Output of a DFT surrogate for known or invented materials (not first-principles results).

Calculations on amorphous silicon strontium oxide (Sr/(Si+Sr) = 0.37) with an ML model of a learned potential yield a density of 3.18 g/cm³.
With an ML model of a learned potential, we obtain for amorphous Si73Ag23La4 oxide a density of 2.89 g/cm³.
Calculations on amorphous aluminum magnesium yttrium oxide (Mg/(Al+Mg+Y) = 0.34, Y/(Al+Mg+Y) = 0.03) with an ML model of a learned potential yield a density of 2.98 g/cm³.
Calculations on amorphous SiSrON (24.3 at.% Si, 19.1 at.% Sr, 34.5 at.% O and 22.1 at.% N) with an ML model of a learned potential yield a density of 3.63 g/cm³.
With an ML model of a learned potential, we obtain for amorphous Te-S-Ge-Sb (20 at.% S, 17 at.% Ge and 16 at.% Sb, balance Te) a density of 4.97 g/cm³.
With an ML model of a learned potential, we obtain for amorphous Se-As-Si (10 at.% As and 9 at.% Si, balance Se) a density of 3.86 g/cm³.
With an ML model of a learned potential, we obtain for amorphous As-Ga-Sb-Te (18 at.% Ga, 13 at.% Sb and 13 at.% Te, balance As) a density of 5.16 g/cm³.
With an ML model of a learned potential, we obtain for amorphous magnesium aluminum scandium oxide (Al/(Mg+Al+Sc) = 0.36, Sc/(Mg+Al+Sc) = 0.09) a density of 3.02 g/cm³.
With an ML model of a learned potential, we obtain for amorphous SrAlSiON (24.3 at.% Sr, 11.7 at.% Al, 10.7 at.% Si, 33.6 at.% O and 19.7 at.% N) a density of 3.84 g/cm³.
With an ML model of a learned potential, we obtain for amorphous SiTaON (29.1 at.% Si, 4.7 at.% Ta, 58.2 at.% O and 7.9 at.% N) a density of 3.06 g/cm³.
With an ML model of a learned potential, we obtain for amorphous As43Se11S46 a density of 3.28 g/cm³.
With an ML model of a learned potential, we obtain for amorphous S-Ge-As (23 at.% Ge and 9 at.% As, balance S) a density of 2.47 g/cm³.
With an ML model of a learned potential, we obtain for amorphous Se-Si-Ge-S (23 at.% Si, 11 at.% Ge and 11 at.% S, balance Se) a density of 3.09 g/cm³.
With an ML model of a learned potential, we obtain for amorphous SiMgON (35.3 at.% Si, 2.7 at.% Mg, 39.7 at.% O and 22.3 at.% N) a density of 2.61 g/cm³.
Calculations on amorphous strontium gallium lanthanum oxide (Ga/(Sr+Ga+La) = 0.34, La/(Sr+Ga+La) = 0.13) with an ML model of a learned potential yield a density of 4.56 g/cm³.
With an ML model of a learned potential, we obtain for amorphous As22Se78 a density of 4.18 g/cm³.